Estimates for ideal, clean interfaces

ML-predicted r²SCAN+rVV10 run on SrGa₄ (101) [I4/mmm]/Ca₂Ge (100) [Pnma] interface (remark: this method failed a lab check: work of separation) finished: ideal work of separation (W_sep) = 1.7 J m-2
ML-predicted r²SCAN+rVV10 run on P63/mmc Ru(10-10) on P-3m1 AgScSe2(10-10) (remark: this method failed a lab check: work of separation) finished: ideal work of separation (W_sep) = 2.3 J m-2
ML-predicted r²SCAN+rVV10 run on Pm-3m LaZn(100) on C2221 Y3TaO7(010) (remark: this method failed a lab check: work of separation) finished: ideal work of separation (W_sep) = 1.4 J m-2
ML-predicted r²SCAN+rVV10 run on P21/m TaSe3(10-1) on Fd-3m Ge(111) (remark: this method failed a lab check: work of separation) finished: ideal work of separation (W_sep) = 0.6 J m-2
ML-predicted r²SCAN+rVV10 run on Nb₃Ge (100) [Pm3̄n]/TaNi₂ (001) [I4/mmm] interface finished: ideal work of separation (W_sep) = 4.5 J m-2
ML-predicted r²SCAN+rVV10 run on P63/mmc Ti3Al(0001) on P21 HfZrO4(102) [ferroelectric hafnia (210)] (remark: this method failed a lab check: work of separation) finished: ideal work of separation (W_sep) = 2.2 J m-2
ML-predicted r²SCAN+rVV10 run on SiC (100) [F4̄3m]/OsP₂ (101) [Pnnm] interface finished: ideal work of separation (W_sep) = 4 J m-2
ML-predicted r²SCAN+rVV10 run on I-42d SiO2(110) on C2/c LiTa3O8(110) finished: ideal work of separation (W_sep) = 1.4 J m-2
ML-predicted r²SCAN+rVV10 run on TaN (112̄0) [P6̄2m]/HfZrO₄ (110) [P1̄] [baddeleyite (110)] interface (remark: this method failed a lab check: work of separation) finished: ideal work of separation (W_sep) = 1.3 J m-2
ML-predicted r²SCAN+rVV10 run on Tm (0001) [P6₃/mmc]/LaOS (201) [Cmce] interface (remark: this method failed a lab check: work of separation) finished: ideal work of separation (W_sep) = 2.9 J m-2
ML-predicted r²SCAN+rVV10 run on YSi₂ (112̄0) [P6/mmm]/NbN (101̄1) [P6̄m2] interface finished: ideal work of separation (W_sep) = 2.9 J m-2
ML-predicted r²SCAN+rVV10 run on Fd-3m TiW(100) [bcc (100)] on Fm-3m Li3Sb(100) (remark: this method failed a lab check: work of separation) finished: ideal work of separation (W_sep) = 1.6 J m-2
ML-predicted r²SCAN+rVV10 run on YSi₂ (001) [I4₁/amd]/AgCu₂PS₄ (010) [Pmn2₁] interface (remark: this method failed a lab check: work of separation) finished: ideal work of separation (W_sep) = 0.8 J m-2
ML-predicted r²SCAN+rVV10 run on PtSb (101̄0) [P6₃/mmc]/CdTe (110) [F4̄3m] interface (remark: this method failed a lab check: work of separation) finished: ideal work of separation (W_sep) = 0.4 J m-2
ML-predicted r²SCAN+rVV10 run on Ta₂AlC (0001) [P6₃/mmc]/Ti₃O (101̄0) [P3̄1c] interface finished: ideal work of separation (W_sep) = 4.3 J m-2
ML-predicted r²SCAN+rVV10 run on Al (111) on a Sr-terminated SrVO₃ (001) substrate (remark: this method has passed no lab check, and failed one on pairs that react) finished: separation work = 0.9 J m-2
ML-predicted r²SCAN+rVV10 run on Li (110) on a MgTiO₃ (101̄4) substrate (remark: this method failed a lab check: a work of adhesion's change between two substrates) finished: separation work = 1.3 J m-2
ML-predicted r²SCAN+rVV10 run on CaTi₂O₄ (001) [Cmcm]/Lu₂Si₂O₇ (110) [C2/m] interface (remark: this method failed a lab check: work of separation) finished: ideal work of separation (W_sep) = 1.8 J m-2
ML-predicted r²SCAN+rVV10 run on NbIr₃ (110) [Pm3̄m]/K₂PtS₂ (011) [Immm] interface (remark: this method failed a lab check: work of separation) finished: ideal work of separation (W_sep) = 1.3 J m-2
ML-predicted r²SCAN+rVV10 run on Au (001) on a WO₂ (100) substrate (remark: this method has passed no lab check, and failed one on pairs that react) finished: separation work = 1.5 J m-2
ML-predicted r²SCAN+rVV10 run on Ti₃Al (101̄0) [P6₃/mmc]/Zr₂InN (0001) [P6₃/mmc] interface finished: ideal work of separation (W_sep) = 3.9 J m-2
ML-predicted r²SCAN+rVV10 run on Ta (110) [Im3̄m]/SnS₂ (0001) [P3̄m1] interface (remark: this method failed a lab check: work of separation) finished: ideal work of separation (W_sep) = 3.7 J m-2
ML-predicted r²SCAN+rVV10 run on Ti (0001) [P6₃/mmc]/NbPd₃ (001) [I4/mmm] interface finished: ideal work of separation (W_sep) = 5.1 J m-2
ML-predicted r²SCAN+rVV10 run on I4/mmm In(001) on Fd-3m Si(100) (remark: this method failed a lab check: work of separation) finished: ideal work of separation (W_sep) = 1.5 J m-2
ML-predicted r²SCAN+rVV10 run on ZrSi (010) [Cmcm]/Cu₃NbS₄ (100) [P4̄3m] interface (remark: this method failed a lab check: work of separation) finished: ideal work of separation (W_sep) = 1.3 J m-2
ML-predicted r²SCAN+rVV10 run on TaP (001) [I4₁md]/RaF₂ (111) [Fm3̄m] interface (remark: this method failed a lab check: work of separation) finished: ideal work of separation (W_sep) = 1.1 J m-2
ML-predicted r²SCAN+rVV10 run on Pm-3m Sc3InN(100) on P42/mnm MoO2(001) finished: ideal work of separation (W_sep) = 3.1 J m-2
ML-predicted r²SCAN+rVV10 run on Fm-3m Co2MnGa(100) on Fm-3m Co2FeGa(100) finished: ideal work of separation (W_sep) = 5.7 J m-2
ML-predicted r²SCAN+rVV10 run on Fm-3m YSe(100) on Fdd2 Y3Ge5(011) finished: ideal work of separation (W_sep) = 1.3 J m-2
ML-predicted r²SCAN+rVV10 run on SrAg₅ (0001) [P6/mmm]/MoB₂ (101̄1) [R3̄m] interface finished: ideal work of separation (W_sep) = 2.4 J m-2
ML-predicted r²SCAN+rVV10 run on MgAl₂Se₄ (0001) [R3̄m]/AgCuS (100) [Cmcm] interface finished: ideal work of separation (W_sep) = 0.3 J m-2
ML-predicted r²SCAN+rVV10 run on RuAl (100) [Pm3̄m]/Cr₃C₂ (001) [Pnma] interface finished: ideal work of separation (W_sep) = 5.4 J m-2